Task: estimate the ML-r2SCAN+rVV10 result for the Lu–Ga antisite pair in GaLuSb2 [R3m, no. 160] (charge: 0).
Answer: E_f (close antisite pair) 2.25 eV

Q: What does ML-DFT-r2SCAN give for the Si–Nb antisite pair in NbSi2 [P6422, no. 181] (charge: 0)?
A: The E_f (close antisite pair) is 4.94 eV.

Q: What does ML-DFT-r2SCAN give for Pd and Bi on each other's sites in Pd3Bi [Pm-3m] (charge: 0)?
A: The E_f (close antisite pair) is 1.54 eV.

Q: What does ML-r2SCAN+U give for Ba and Nb on each other's sites in K2Ba5Nb8O26 [Immm] (charge: 0)?
A: The E_f (close antisite pair) is 4.11 eV.

Task: estimate the ML-r2SCAN+rVV10 result for the F–Ca antisite pair in CaSb2F8 [Cmm2, no. 35] (charge: 0).
Answer: E_f (close antisite pair) 2.65 eV

Task: estimate the ML-DFT-r2SCAN result for Gd and Nb on each other's sites in GdNbO4 [I41/a] (charge: 0).
Answer: E_f (close antisite pair) 2.41 eV

Task: estimate the ML-DFT-r2SCAN result for the Cr–Si antisite pair in TiCr2Si6 [C222, no. 21] (charge: 0).
Answer: E_f (close antisite pair) 3.10 eV

Q: What does ML-DFT-r2SCAN give for the Ca–In antisite pair in Ca3InP3 [Pnma, no. 62] (charge: 0)?
A: The E_f (close antisite pair) is 1.43 eV.

Task: estimate the ML-DFT-r2SCAN result for the Cu–Ga antisite pair in Ga2Cu2O5 [P-1, no. 2] (charge: 0).
Answer: E_f (close antisite pair) 0.86 eV

Task: estimate the ML-DFT-r2SCAN result for the H–Mg antisite pair in Mg3H5F [P2/m, no. 10] (charge: 0).
Answer: E_f (close antisite pair) 3.37 eV

Task: estimate the ML-DFT-r2SCAN result for the B–Au antisite pair in Ca2Au5B4 [Fmmm, no. 69] (charge: 0).
Answer: E_f (close antisite pair) 1.76 eV

Q: What does ML-DFT-r2SCAN give for the In–Ir antisite pair in Sc6Ir2In [Immm, no. 71] (charge: 0)?
A: The E_f (close antisite pair) is 1.28 eV.

Task: estimate the ML-r2SCAN+rVV10 result for the Cd–Mg antisite pair in ordered Mg0.2Cd0.8Se [R3m, no. 160] (charge: 0).
Answer: E_f (close antisite pair) -0.07 eV

Q: What does ML-DFT-r2SCAN give for the Al–B antisite pair in B2AlN3 [Cmc21, no. 36] (charge: 0)?
A: The E_f (close antisite pair) is 0.54 eV.

Task: estimate the ML-r2SCAN+rVV10 result for the Te–Ga antisite pair in Ga2Te3 [P4/m, no. 83] (charge: 0).
Answer: E_f (close antisite pair) 2.64 eV

Q: What does ML-r2SCAN+rVV10 give for Cd and Sr on each other's sites in SrCd2O3 [Pcca] (charge: 0)?
A: The E_f (close antisite pair) is 0.60 eV.

Q: What does ML-DFT-r2SCAN give for the Hf–V antisite pair in cubic HfV2O7 [Pa-3, no. 205] (charge: 0)?
A: The E_f (close antisite pair) is 2.75 eV.

Task: estimate the ML-DFT-r2SCAN result for the Ni–Ti antisite pair in NiTi3S6 [R-3, no. 148] (charge: 0).
Answer: E_f (close antisite pair) 0.99 eV

Q: What does ML-DFT-r2SCAN give for the Al–Ag antisite pair in Ba2Ag2Al3 [C2/m, no. 12] (charge: 0)?
A: The E_f (close antisite pair) is 0.20 eV.

Task: estimate the ML-DFT-r2SCAN result for Tb and Sr on each other's sites in Sr3TbRhO6 [I4/mmm] (charge: 0).
Answer: E_f (close antisite pair) 1.24 eV

Q: What does ML-r2SCAN+rVV10 give for the S–Sr antisite pair in SrS [Pnma, no. 62] (charge: 0)?
A: The E_f (close antisite pair) is 8.34 eV.

Q: What does ML-DFT-r2SCAN give for the Fe–Cu antisite pair in CuFe2InSe4 [I-42m, no. 121] (charge: 0)?
A: The E_f (close antisite pair) is 0.36 eV.

Task: estimate the ML-DFT-r2SCAN result for the P–Y antisite pair in Y2BP [I-42d, no. 122] (charge: 0).
Answer: E_f (close antisite pair) 6.56 eV

Q: What does ML-DFT-r2SCAN give for the Sr–Ge antisite pair in SrGe2 [P63/mmc, no. 194] (charge: 0)?
A: The E_f (close antisite pair) is 3.28 eV.